Rough figures, taken from calculations and perturbed at random.

The entry for F at the O position next to Ge at the Y position (F_O–Ge_Y) in cubic Y2O3 (remark: some electrons of F_O–Ge_Y(-4) may be the host's own; the host may rearrange around F_O–Ge_Y(-4); some electrons of Ge_Y(-3) may be the host's own) records the approximate PBE0 association energy (> 0 is attractive) for F_O′ + Ge_Y′′′ ⇌ (F_O-Ge_Y)′′′′ as about 1.0 eV.
Result for La on Hf's site next to Ti on Hf's site in HfZrO4 (Pc, an ordered alloy), approximate HSE06 hybrid DFT level, association energy (> 0 is attractive) for Fermi energy at the conduction band edge: about -0.2 eV.
At the approximate HSE06 hybrid DFT level, the association energy (> 0 is attractive) for Fermi energy at mid-gap for N on As's site next to S on As's site in zinc-blende GaAs (F-43m) is 0.2 eV.
The value we adopt for the approximate r2SCAN meta-GGA association energy (> 0 is attractive) for O_N^{•} + H_i^{•} ⇌ (O_N-H_i)^{••} of O on N's site next to interstitial H in BN (F-43m) is about -0.47 eV.
For Mg at the Hf position next to Ti at the Hf position (Mg_Hf–Ti_Hf) in monoclinic HfO2 (remark: the host may rearrange around Mg_Hf(+2)), approximate HSE06 hybrid DFT gives the association energy (> 0 is attractive) for Fermi level at the host's own trapped hole's level as about -0.6 eV.
Using approximate HSE06 hybrid DFT, we find that the association energy (> 0 is attractive) for C_N^{•} + C_Si^{×} ⇌ (C_N-C_Si)^{•} for C at the N position next to C at the Si position (C_N–C_Si) in beta-Si3N4 (P63/m) is 0.85 eV.
The entry for P on Si's site next to interstitial H in 4H-SiC (P63mc) records the approximate r2SCAN meta-GGA association energy (> 0 is attractive) for P_Si^{•} + H_i′ ⇌ (P_Si-H_i)^{×} as about 0.3 eV.
[approximate PBE0] The association energy (> 0 is attractive) for N_O′ + W_In^{••} ⇌ (N_O-W_In)^{•} for N at the O position next to W at the In position (N_O–W_In) in InGaZnO4 (P2/m, chemically ordered alloy) is about 1.70 eV.
If you need the association energy (> 0 is attractive) for N_C^{•} + S_C^{×} ⇌ (N_C-S_C)^{•} for N at the C position next to S at the C position (N_C–S_C) in 4H-SiC, approximate r2SCAN meta-GGA gives about 0.5 eV.
